Rough figures, taken from calculations and perturbed at random.

For a nitrogen–magnesium defect pair (N_{P}–Mg_{Ga}) in GaP, the pairing energy for neutral defects (positive means attraction) expected from approximate hybrid DFT (HSE06) is 0.6 eV.
For reference, the approximate hybrid DFT (HSE06) pairing energy for neutral defects (positive means attraction) for substitutional vanadium on the silicon site adjacent to substitutional boron on the silicon site in 4H-SiC (P63mc, #186) is 1.1 eV.
Within the approximate hybrid DFT (HSE06) approximation, the pairing energy for neutral defects (positive means attraction) for a zirconium–calcium defect pair (Zr_{Al}–Ca_{Al}) in α-Al2O3 takes the value 5.22 eV.
Method: approximate hybrid DFT (HSE06); property: pairing energy for neutral defects (positive means attraction); structure: Cu on Zn's site next to interstitial H in wurtzite ZnO (P63mc); value: about 1.94 eV.
Q: What is the approximate hybrid DFT (HSE06) pairing energy for neutral defects (positive means attraction) for F on S's site next to Ti on Mo's site in 2H-MoS2 (P63/mmc)? A: 1.10 eV.
The approximate hybrid DFT (HSE06) number for the pairing energy for neutral defects (positive means attraction) of a boron–arsenic defect pair (B_{Si}–As_{Si}) in zinc-blende SiGe (ordered alloy) (remark: As_Si–B_Si(0) can rearrange into a lower defect; B_Si(-1) can rearrange into a lower defect) is 1.21 eV.
This section concerns an oxygen–yttrium defect pair (O_{i}–Y_{La}) in hexagonal La2O3, whose pairing energy for neutral defects (positive means attraction) in approximate hybrid DFT (HSE06) is 0.49 eV.
